Surrogate-model predictions

ML-HSE06 predicts that Re on B's site next to interstitial H in h-BN in P63/mmc has a binding energy in the neutral charge state of 3.75 eV.

ML-estimated HSE06 gives the Hf_Sn-P_O pair in rutile SnO2 (remark: shallow levels aren't counted) a ε(+6/+5) referenced to the valence band edge of 0 eV.

ML-estimated HSE06 gives the La_Hf-P_O complex in Hf0.5Zr0.5O2 in hafnia's polar orthorhombic form, with Hf and Zr in alternate (001) planes a binding energy for all-neutral constituents of 2.64 eV.

surrogate HSE06 predicts that N replacing an O atom paired with interstitial Cr in rhombohedral perovskite LaAlO3 has a complex binding energy for total charge -1 of 0.37 eV.

ML-HSE06 predicts that the S_C-W_C pair in 4H-SiC (remark: shallow levels aren't counted) has a transition level above valence band (+1/0) of 2.7 eV.

surrogate HSE06 predicts that one Mo atom in place of a host Ga atom adjacent to Cl at a site normally held by O in monoclinic Ga2O3 has a defect-pair binding energy for Cl_O(+1) + Mo_Ga(+2) → Cl_O–Mo_Ga(+3) of -1.03 eV.

ML-HSE06 predicts that Ag on the Si site paired with a Pt atom occupying a Si site in Si-I has a binding energy (Fermi level at mid-gap) of 1.54 eV.

estimated HSE06 gives the Ni interstitial next to an interstitial Ni atom in hexagonal La2O3 in P-3m1 a binding energy (positive if they attract) (Ni_i(0) + Ni_i(+1) → Ni_i–Ni_i(+1)) of 0.38 eV.

surrogate HSE06 predicts that the Ag-on-Ga substitution paired with interstitial H at nearest-neighbour distance in zinc-blende GaAs has a pair binding energy at total charge 0 of 0.9 eV.

ML-predicted HSE06 gives Be in place of one Al atom paired with Si substituting for Al in α-Al2O3 (remark: shallow levels aren't counted) a thermodynamic +1/0 level above the valence band of 0.78 eV.

estimated HSE06 predicts that Ti on interstitial sites with charge 0 in orthorhombic Si2N2O has an energy barrier for diffusion (excluding formation) of 0.7 eV.

surrogate r2SCAN predicts that vacancy-assisted S on Se sites (with V_Se) in the 0 charge state in zinc-blende ZnSe has a migration barrier of 2.25 eV.

ML-estimated HSE06 gives the Te-on-N substitution adjacent to a single N atom replacing Al in wurtzite AlN in P63mc (remark: shallow levels aren't counted) a ε(+3/+2) − E_V of 0.58 eV.

estimated HSE06 predicts that a nearest-neighbor pair of Y in place of one Hf atom and substitutional Lu on the Hf sublattice in HfO2 in Pca21 has a binding energy when E_F lies at the host's own trapped hole's level of 0.7 eV.

ML-predicted HSE06 gives C on N's site next to interstitial Co in wurtzite GaN (remark: shallow levels aren't counted) a transition level above valence band (+2/+1) of 0.89 eV.

ML-predicted HSE06 gives a nearest-neighbor pair of S on the O site and K in place of one Ge atom in hexagonal GeO2 a binding energy of the complex formed via K_Ge(0) + S_O(0) → K_Ge–S_O(0) of 3.84 eV.

surrogate HSE06 predicts that the Ag_Ti-H_i pair in anatase TiO2 in I41/amd (remark: shallow levels aren't counted) has a ε(+2/+1) − E_V of 0.64 eV.

ML-predicted HSE06 gives B at an Y site next to interstitial Ni in C-type Y2O3 an energy gain upon B_Y(0) + Ni_i(+2) → B_Y–Ni_i(+2) of 1.37 eV.

surrogate HSE06 gives In on the Zn site beside Cd in place of one Zn atom in zincite (ZnO) a binding energy of the neutral pair of 0.04 eV.

ML-predicted HSE06 predicts that the Hf_Zr-Cl_i complex in zircon, ZrSiO4 has a charge-conserving binding energy for Hf_Zr(0) + Cl_i(+2) → Hf_Zr–Cl_i(+2) of 0.28 eV.

ML-estimated HSE06 gives substitutional B on the Ge site as a nearest neighbour of Pt substituting for Ge in germanium a complex binding energy, B_Ge(-1) + Pt_Ge(0) → B_Ge–Pt_Ge(-1) of -0.01 eV.

ML-HSE06 predicts that the 1NN complex of an interstitial H atom with Cd at a site normally held by C in diamond (remark: shallow levels aren't counted) has a depth of the 0/-1 level below the CBM of 3.54 eV.

estimated r2SCAN gives Br migration by the interstitial mechanism in LiTaO3 in R3c (rhombohedral, charge +1) a rate-limiting migration barrier of 1.03 eV.

estimated HSE06 predicts that Ta substituting for Ti immediately neighbouring the Al-on-Sr substitution in tetragonal SrTiO3 has a neutral complex dissociation energy of -0.08 eV.

estimated HSE06 predicts that mobile interstitial As [+5] in ZrO2 in P42/nmc (tetragonal) has a long-range migration barrier of 2.73 eV.

ML-HSE06 predicts that Ba on Si's site next to interstitial Na in beta-Si3N4 in P63/m (remark: shallow levels aren't counted) has a location of ε(+1/0) above the valence band edge of 1.29 eV.

surrogate r2SCAN predicts that Hf interstitial carrying total charge +2 in bixbyite Sc2O3 has a migration barrier of 2.35 eV.

surrogate HSE06 predicts that S occupying one O site as a nearest neighbour of one Be atom in place of a host Cu atom in cuprite Cu2O (remark: shallow levels aren't counted) has a thermodynamic +1/0 level above the valence band of 1.49 eV.

surrogate HSE06 predicts that the nearest-neighbour configuration of substitutional Ga on the Si site and the Y_Si substitutional defect in α-quartz SiO2 has a neutral-state association energy of 1.19 eV.

ML-estimated HSE06 predicts that a Cr atom at an interstitial site beside an As atom occupying a Si site in zinc-blende SiGe in F-43m (an ordered alloy) has a binding energy (positive if they attract) (Fermi level at mid-gap) of -0.09 eV.

ML-estimated HSE06 gives a Ba atom occupying a Ca site next to Si replacing a Ca atom in CaF2 in Fm-3m (remark: shallow levels aren't counted) a transition level above valence band (0/-2) of 8.42 eV.

ML-estimated HSE06 gives the W_Al substitutional defect directly beside a single O atom replacing As in zinc-blende AlAs in F-43m (remark: shallow levels aren't counted) a transition level above valence band (+1/0) of 1.11 eV.